compound  symmetry  case  method  remark  result
amorphous Co82Ge10Sc8  -  -  ML-r²SCAN  a learned potential made the glass  mass density ρm 8.12 g/cm3
AgCu3F9  P21/m  -  ML-r²SCAN  -  electrical resistivity at 300 K 67 μΩ cm
Ba3(BO3)P  P6_3/mmc  oxygen-on-phosphorus antisite, optimal growth conditions for forming the defect  ML-r2SCAN with HSE06 band edges  further charges may be stable  defect formation energy E^f for a mid-gap Fermi level 1.47 eV
KMgP  P4/nmm  P vacancy  ML-HSE  further charges may be stable  (+/0) CTL above the VBM 2.16 eV
silicon oxide phosphate  P-31c  neutral oxygen vacancy, O-rich growth conditions  ML-r²SCAN  -  E_f 4.46 eV
CsYSe2  R-3m  -  ML-r2SCAN+rVV10  -  effective mass of a hole (m*h) 0.76 m_0
Ba2NbOS3  Immm  -  ML-r²SCAN  -  bulk modulus B 72 GPa
Ni2MnTaO6  P21/m  -  ML-r2SCAN+U and HSE06  -  static εr 18.3
Cu3Au (110) (Pm-3m)/SrAs (10-10) (P-62m) interface  -  -  ML-r2SCAN+rVV10 with HSE06 band edges  this method failed a lab check  Ec − EF at the interface 0.03 eV
amorphous scandium hafnium yttrium oxide (Sc0.55Hf0.28Y0.17O1.64)  -  -  ML-r2SCAN+rVV10  a learned potential made the glass  elastic modulus 137 GPa
TiNb2S4  C2/m  (001) surface  ML-r2SCAN+rVV10  -  workfunction 3.88 eV
PbZr0.75Ti0.25O3/BiLuO3 heterojunction (substrate: Ba0.5Sr0.5TiO3(001))  -  -  an ML model of a dielectric-dependent hybrid+SOC  this method failed a lab check  conduction-band offset (BiLuO3 minus PbZr0.75Ti0.25O3) 0.74 eV
Ca3Ge8P14  P21/c  P vacancy  ML-r2SCAN with HSE06 band edges  further charges may be stable  (0/−) CTL above the VBM 0.70 eV
Ac4Al3CrO12  Im-3m  -  ML-HSE  -  ion-clamped dielectric constant 4.20
GdLa3Se6  P-6c2  -  ML-HSE06, on the structure from r2SCAN  -  ion-clamped dielectric constant 6.93
amorphous lanthanum titanium yttrium oxide (La0.57Ti0.31Y0.12O1.655)  -  -  ML-r2SCAN+rVV10  a learned potential made the glass  formation energy -3.68 eV per atom